| Formula | Symmetry | System | Functional | Remark | Result |
|---|---|---|---|---|---|
| tribarium tungstate | R-3, no. 148 | K_Ba | ML-r2SCAN with HSE06 band edges | further charges may be stable | transition level above valence band (0/-1) 1.22 eV |
| MgMoOsO6 | P4_2nm, no. 102 | - | ML-r2SCAN | without LO-TO splitting | top optical phonon 818 cm⁻¹ |
| Ba2GeTe2S2 | I4/mmm, no. 139 | (116) surface | ML-r2SCAN+rVV10 | - | surface energy 0.44 J/m² |
| YCu5In | Pnma, no. 62 | (011) surface | ML-RPBE | - | adsorption energy of H by RPBE -0.42 eV |
| SrZrPN | P4/nmm, no. 129 | - | ML-r2SCAN | - | energy of formation -1.44 eV per atom |
| ZnY2Se4 | Fd-3m | - | ML-r2SCAN | - | static permittivity 14.7 |
| ordered Na0.4Li1.6O | I4/mmm, no. 139 | - | ML-r2SCAN+U | - | mean electron mass 0.56 electron masses |
| CaCuO2 | Cmcm, no. 63 | Vac_Ca migration, ion charge: 2, path: the easiest | ML-r2SCAN on a learned potential's paths | - | migration barrier 1.15 eV |